Output of a DFT surrogate for materials that may not exist (not simulated directly):

crystal; space group; method; Debye-averaged speed of sound [km/s]
SrCo(TeO3)2; C2/c; ML-DFT-r2SCAN; 2.11